Learned estimates of DFT results (not calculations):

Nb7Pd6B8 (P6/m), B migration by the interstitial mechanism, path: the easiest
functional: ML-r2SCAN on a learned potential's paths
migration barrier: 0.98 eV

tin (Sn) (Fd-3m), interstitial Sn diffusion, path: the easiest
functional: ML-r2SCAN on a learned potential's paths
migration barrier: 0.25 eV

Cu2InCsTe4 (I-42m), Cu migration by the interstitial mechanism, charge: 1, path: the easiest
functional: ML-r2SCAN+rVV10 on a learned potential's paths
migration barrier: 0.25 eV

GeTa<sub>2</sub>O<sub>7</sub> (Pnma), Va<sub>O</sub> migration, ion charge: -2, path: the easiest
functional: ML-HSE06 on a learned potential's paths
migration barrier: 0.99 eV

ZrSnBi<sub>3</sub>S<sub>3</sub>O<sub>6</sub> (P6<sub>3</sub>mc), Va<sub>O</sub> migration, ion charge: -2, path: the easiest
functional: ML-HSE06 on a learned potential's paths
migration barrier: 0.62 eV

SiTe<sub>2</sub>As<sub>2</sub> (P6<sub>3</sub>cm), Va<sub>Si</sub> migration, ion charge: 3, path: the easiest
functional: ML-HSE06 on a learned potential's paths
migration barrier: 1.14 eV

YBi<sub>3</sub>O<sub>6</sub> (Fmm2), Va<sub>Y</sub> migration, ion charge: 3, path: the easiest
functional: ML-HSE06 on a learned potential's paths
migration barrier: 2.30 eV

Sc3Si5 (Fdd2), Si migration by the vacancy mechanism, path: the easiest
functional: ML-r2SCAN on a learned potential's paths
migration barrier: 0.56 eV

Sr2Mg3S5 (R-3m), Mg migration by the vacancy mechanism, charge: 1, path: the easiest
functional: ML-HSE06 on a learned potential's paths
migration barrier: 1.22 eV

Ba<sub>2</sub>CaB<sub>6</sub>O<sub>12</sub> (R-3c), interstitial B diffusion, ion charge: 1, path: the easiest
functional: ML-r2SCAN on a learned potential's paths
migration barrier: 0.69 eV

Lu<sub>3</sub>YO<sub>6</sub> (Ia-3), Va<sub>O</sub> migration, ion charge: -2, path: the easiest
functional: ML-r2SCAN on a learned potential's paths
migration barrier: 1.02 eV

PdIrO<sub>4</sub> (P2/m), Va<sub>Ir</sub> migration, path: the easiest
functional: ML-r2SCAN on a learned potential's paths
migration barrier: 2.88 eV

MgGe<sub>2</sub>Se<sub>3</sub> (Immm), interstitial Mg diffusion, ion charge: 2, path: the easiest
functional: ML-HSE06 on a learned potential's paths
migration barrier: 0.49 eV

CdGaSbTe (R3m), interstitial Cd diffusion, ion charge: 2, path: the easiest
functional: ML-r2SCAN+rVV10 on a learned potential's paths
migration barrier: 0.38 eV

Al2C (P-3m1), Al migration by the vacancy mechanism, path: the easiest
functional: ML-r2SCAN on a learned potential's paths
migration barrier: 0.84 eV

Hf<sub>3</sub>CoO (Cmcm), Va<sub>O</sub> migration, path: the easiest
functional: ML-r2SCAN on a learned potential's paths
migration barrier: 2.45 eV

Ni<sub>6</sub>GaAl<sub>3</sub> (P2<sub>1</sub>/m), interstitial Ni diffusion, path: the easiest
functional: ML-r2SCAN on a learned potential's paths
migration barrier: 0.33 eV

RuAu (P213), Ru migration by the vacancy mechanism, path: the easiest
functional: ML-HSE06 on a learned potential's paths
migration barrier: 1.59 eV

Ru<sub>7</sub>MnAs<sub>2</sub> (I4/mmm), interstitial Ru diffusion, path: the easiest
functional: ML-r2SCAN on a learned potential's paths
migration barrier: 0.76 eV

palladium (Pd) (P6<sub>3</sub>/mmc), Va<sub>Pd</sub> migration, path: the easiest
functional: ML-r2SCAN on a learned potential's paths
migration barrier: 0.87 eV

Ca<sub>2</sub>AcSbO<sub>6</sub> (Pc), interstitial Ca diffusion, ion charge: 3, path: the easiest
functional: ML-HSE06 on a learned potential's paths
migration barrier: 0.59 eV

Li2La2ZnCdGeS8 (P-1), Li migration by the vacancy mechanism, charge: 1, path: the easiest
functional: ML-HSE06 on a learned potential's paths
migration barrier: 0.72 eV

In2WN4 (Imma), W migration by the interstitial mechanism, charge: 2, path: the easiest
functional: ML-r2SCAN on a learned potential's paths
migration barrier: 1.42 eV

Mg2BeN2 (I4/mmm), Be migration by the vacancy mechanism, charge: 2, path: the easiest
functional: ML-r2SCAN on a learned potential's paths
migration barrier: 1.55 eV

BaNiSi (P2<sub>1</sub>3), interstitial Ba diffusion, path: the easiest
functional: ML-r2SCAN on a learned potential's paths
migration barrier: 0.47 eV

Ti<sub>2</sub>V<sub>4</sub>C<sub>5</sub> (P2/m), Va<sub>C</sub> migration, path: the easiest
functional: ML-r2SCAN on a learned potential's paths
migration barrier: 3.13 eV

Sr<sub>3</sub>Ga<sub>3</sub>Au<sub>5</sub>Se<sub>12</sub> (P2<sub>1</sub>/c), Va<sub>Au</sub> migration, ion charge: 3, path: the easiest
functional: ML-HSE06 on a learned potential's paths
migration barrier: 0.79 eV

Ca10Sm3ZnRh3O20 (I4), O migration by the vacancy mechanism, charge: -2, path: the easiest
functional: ML-r2SCAN on a learned potential's paths
migration barrier: 1.10 eV

Cs2Bi2ZnSe5 (Pnma), Cs migration by the vacancy mechanism, charge: 1, path: the easiest
functional: ML-HSE06 on a learned potential's paths
migration barrier: 0.67 eV

cadmium selenide (CdSe) (F-43m), interstitial Cd diffusion, ion charge: 2, path: the easiest
functional: ML-HSE06 on a learned potential's paths
migration barrier: 0.54 eV

Li<sub>4</sub>Ga<sub>3</sub>CuAgSb<sub>4</sub>P (I-42d), interstitial Cu diffusion, ion charge: 3, path: the easiest
functional: ML-HSE06 on a learned potential's paths
migration barrier: 0.27 eV

La(HF)(BF<sub>4</sub>)<sub>2</sub>F (P2<sub>1</sub>/m), Va<sub>H</sub> migration, ion charge: 1, path: the easiest
functional: ML-r2SCAN on a learned potential's paths
migration barrier: 1.42 eV